# Neural-network predictions for real and hypothetical materials

When the (20-1) V12SrMg5O36 surface (space group P-1, No. 2) is calculated with ML-r2SCAN, the specific surface energy is 0.55 J m-2.
We ran ML-r2SCAN+U and HSE06 on Sr2Bi2Ge4O11(OH)4·2H2O (space group C2) and found that its optical permittivity ε_opt is 3.32.
We ran ML-HSE06 on In6As10O23 (space group Ccce) and found that its predicted VBM–CBM gap is 3.27 eV.
When the ML WSSe (S side down)/gold(111) interface is calculated with ML-r2SCAN+rVV10, the energy per unit area to separate the interface into unrelaxed slabs is 0.59 J m-2.
When the (110) InK surface (space group Fd-3m, No. 227) is calculated with ML-r2SCAN, the workfunction is 2.59 eV.
We ran ML-DD-RSH-CAM with spin-orbit coupling on Ba2PoPbO5 (space group P2/c, No. 13) and found that its predicted VBM–CBM gap is 2.52 eV.
We ran ML-r2SCAN on the (001) TlHf3 surface (space group I4/mmm, No. 139) and found that its workfunction is 4.02 eV.
When Cu7HgTeI7 (space group R3m) is calculated with ML-r2SCAN, the average lattice thermal conductivity κ_L at room temperature without isotope scattering (Boltzmann transport equation, r2SCAN) is 1.02 W m-1 K-1.
When RhLu3O6 (space group C2/c, No. 15) is calculated with ML-r2SCAN+rVV10, the predicted VBM–CBM gap is 1.97 eV.
When YAs4N6O3 (space group P-1) is calculated with ML-r2SCAN (remark: without LO-TO splitting), the highest Γ-point phonon frequency is 1529 1/cm.
We ran ML-r2SCAN on the (11-20) surface plane of Mg3BN3 (magnesium boron nitride) (space group P63/m, No. 176) (from the bulk band edges) and found that its ionization energy is 4.02 eV.
When a film of lutetium orthovanadate (100) on Sr4As2O(101) is calculated with ML-r2SCAN+rVV10 with HSE06 band edges, the band offset VBM(LuVO4) − VBM(Sr4As2O) is -3.93 eV.
When tin(100) bonded to Mo-terminated cubic perovskite-type strontium molybdate(IV) (001) is calculated with ML-r2SCAN+rVV10 (remark: this method failed a lab check), the W_sep is 1.18 J m-2.
When Hf7Si6SnC3 (space group Cmcm, No. 63) is calculated with ML-r2SCAN, the direction-averaged coefficient of linear thermal expansion (CLTE) at room temperature is 8.0 ×10⁻⁶ K⁻¹.
We ran ML-r2SCAN on PtNb4Ti5 (space group P-31m, No. 162) and found that its plasma energy is 3.56 eV.
We ran ML-r2SCAN on V2AlNd2K3O11 (space group P21/m, No. 11) (at T = 300 K) and found that its isotopically pure lattice thermal conductivity is 1.31 W m-1 K-1.
We ran ML-r2SCAN with HSE06 band edges on an Al_{P} center in PbHgP14 (space group Pnma, No. 62) (optimal growth conditions for forming the defect) (remark: further charges may be stable) and found that its E_form (E_F at midgap) is 1.74 eV.
We ran ML-r2SCAN on Ti2Zn6Ge2O5 (space group P21) and found that its ΔH_f is -1.52 eV per atom.
We ran ML-r2SCAN on Ti2ZnO4 (space group C2/m, No. 12) and found that its shear modulus is 52 GPa.
We ran ML-r2SCAN+rVV10 with HSE06 band edges on P4/nmm SrHCl(001) on R-3m TlBiTe2(0001) and found that its band offset VBM(SrHCl) − VBM(TlBiTe2) is -2.77 eV.
We ran ML-r2SCAN on Sc6PTe3S2 (space group C2/m, No. 12) and found that its shear modulus is 52 GPa.
When a V_{Se} center in InCu2SiSeS3 (space group Cm, No. 8) is calculated with ML-DD-RSH-CAM (remark: further charges may be stable), the (0/-) level relative to the valence band maximum is 1.96 eV.
When RuCoBaO6 (space group P312, No. 149) is calculated with ML-r2SCAN, the shear modulus is 39.6 GPa.
We ran an ML model of a learned potential on a-Ti0.48Si0.32Ta0.2OxNy (N/(N+O) = 0.08) and found that its mass density (ρ) is 4.23 g cm⁻³.
When a Si_{Zn} center in ZnSe (zinc selenide) (space group P63mc, No. 186) (optimal growth conditions for forming the defect) is calculated with ML-r2SCAN with HSE06 band edges (remark: further charges may be stable), the E_form (E_F at midgap) is 1.08 eV.
When amorphous B14Cu48Si16Zr22 alloy is calculated with ML-r2SCAN (remark: a learned potential made the glass), the mass density (ρ) is 6.92 g cm⁻³.
We ran ML-r2SCAN on Ta3B (space group R-3c) and found that its resistivity ρ at 300 K is 53 μΩ cm.
We ran ML-HSE06 on ordered AlAs0.5P0.5 (space group Cccm, No. 66) and found that its optical permittivity ε_opt is 7.56.
When Fm-3m Ir(110) on Pm-3m Ti3InN(100) is calculated with ML-r2SCAN+rVV10 (remark: this method failed a lab check), the W_sep is 5.57 J m-2.
We ran ML-r2SCAN+rVV10 on a-La0.56Y0.23Al0.21O1.5 (remark: a learned potential made the glass) and found that its Young's modulus (Y) is 90 GPa.
When BiZnAs (space group P1, No. 1) is calculated with ML-r2SCAN+rVV10, the ΔH_f is -0.02 eV per atom.
We ran ML-r2SCAN on ZnIr2Co (space group P-6m2, No. 187) and found that its ΔH_f is -0.05 eV per atom.